Calculated results with some random noise added

Compound	Symmetry	System	Functional	Remark	Result
monoclinic ZrO2	-	complex of substitutional carbon on the oxygen sublattice and magnesium substituting for zirconium	approximate HSE06	-	complex binding energy with E_F at the conduction band's bottom -1.34 eV
silicon	-	B(Si) diffusing via V(Si) with charge 0, unpaired electrons: 1	approximate HSE06	-	kinetic barrier to long-range diffusion (in all three dimensions) 2.19 eV
rutile GeO2	-	missing Ge atom	approximate HSE06	the host may rearrange around v_Ge(-1); v_Ge can rearrange into a lower defect	ε(-1/-2) above the valence band maximum 1.73 eV
monoclinic HfO2	-	complex of sulfur in place of one oxygen atom and substitutional tantalum on the hafnium sublattice	approximate HSE06	a level of S_O–Ta_Hf may be missing	binding energy (positive if they attract) (S_O(+2) + Ta_Hf(+1) → S_O–Ta_Hf(+3)) -0.48 eV
Hf0.5Zr0.5O2 in hafnia's polar orthorhombic form, with Hf and Zr in alternate (001) planes	-	Mg on Hf's site next to Sr on Hf's site	approximate HSE06	the host may rearrange around Mg_Hf–Sr_Hf(-2)	-2/-4 thermodynamic level (from VBM) 1.91 eV
wurtzite AlN	-	+2 state of interstitial W, unpaired electrons: 2	approximate r2SCAN	-	migration enthalpy (within the (0 0 1) plane) 1.9 eV
4H-SiC	-	single N atom replacing C immediately neighbouring a vacancy on the Si sublattice	approximate HSE06	N_C–v_Si can rearrange into a lower defect; v_Si can rearrange into a lower defect	fixed-charge binding energy (q = -1) 2.7 eV
beta-Ga2O3	C2/m	substitutional Mg on the Ga site and Ca substituting for Ga on neighbouring sites	approximate HSE06	-	-1/-2 level, VBM-referenced 0.83 eV
wurtzite GaN	-	nearest-neighbor pair of a N interstitial and As in place of one N atom	approximate HSE06	As_N–N_i(+3) has rearranged away from the named sites	transition level above valence band (+3/+1) 1.23 eV
α-quartz SiO2	P3221	complex of Sn substituting for Si and interstitial Li	approximate HSE06	-	charge-conserving binding energy for Sn_Si(-1) + Li_i(+1) → Sn_Si–Li_i(0) 1.35 eV
zinc-blende GaSb	-	nearest-neighbor pair of a Sb vacancy and Be at a Ga site	approximate HSE06	v_Sb can rearrange into a lower defect	charge-conserving binding energy for Be_Ga(-1) + v_Sb(+1) + 2 h⁺ → Be_Ga–v_Sb(+2) 0.77 eV
HfSiO4	I41/amd	P_Si-P_Si complex	approximate HSE06	-	neutral complex dissociation energy 2.05 eV
zinc-blende GaAs	-	complex of B at a Ga site and Cu substituting for Ga	approximate HSE06	-	neutral complex dissociation energy 0.45 eV
2H-MoS2	P63/mmc	N-on-S substitution in the first coordination shell of one Ta atom in place of a host Mo atom	approximate HSE06	-	binding energy (positive if they attract) (between neutral defects) 0.78 eV
periclase (MgO)	-	nearest-neighbour pair of Na occupying one Mg site and Na on the Mg sublattice	approximate HSE06	-	binding energy of the 0 complex 0.46 eV
α-Al2O3	-	La occupying one Al site immediately neighbouring the O monovacancy	approximate HSE06	a lower state of La_Al–v_O(+3) may be missing	pair binding energy for a Fermi level at the valence band's top 1.52 eV
zircon (ZrSiO4)	-	vacancy on the Si sublattice and a single H interstitial on neighbouring sites	approximate HSE06	the host may rearrange around v_Si–H_i(+1); v_Si(0) can rearrange into a lower defect; the host may rearrange around v_Si(0); v_Si can rearrange into a lower defect	charge-conserving binding energy for v_Si(0) + H_i(+1) → v_Si–H_i(+1) 2.32 eV
β-Si3N4	-	interstitial Sn atoms [0]	approximate HSE06	-	migration barrier (along [0 0 1]) 0.1 eV
hexagonal La2O3	-	nearest-neighbour pair of the Si_La substitutional defect and a single Hf atom replacing La	approximate HSE06	the host may rearrange around Hf_La–Si_La(0); a level of Hf_La(0) may be missing	binding energy in the neutral charge state 0.65 eV
orthorhombic NiSi	-	vacancy-mediated vanadium diffusion on the Ni sublattice	approximate DFT (r2SCAN)	The search reached its limit of time before it had tried every likely hop, so a lower path is likelier than usual	migration barrier along [0 1 0] 2.16 eV
InGaZnO4	P2/m	one Li atom in place of a host Zn atom and Sn on the In sublattice on neighbouring sites, an ordered alloy	approximate HSE06	-	location of ε(+1/0) above the valence band edge 0.49 eV